Properties predicted by machine learning for real and hypothetical materials:

Within ML-DFT (r2SCAN), Hf5CoRu4 (space group P4/mmm) is found to have an absorptive part ε2 of the interband dielectric function averaged from 800 to 2500 nm of 23.7. Within ML-DFT (r2SCAN), Ta4CuSi (space group P4/mcc) is found to have an absorptive part ε2 of the interband dielectric function averaged from 800 to 2500 nm of 35.6. Within ML-DFT (r2SCAN), TaCuGa (space group I4mm) is found to have an absorptive part ε2 of the interband dielectric function averaged from 800 to 2500 nm of 24.7. Within ML-DFT (r2SCAN), Ta5Zn15Ga10Ni3Ir2 (space group P4/mmm) is found to have an absorptive part ε2 of the interband dielectric function averaged from 800 to 2500 nm of 35.9.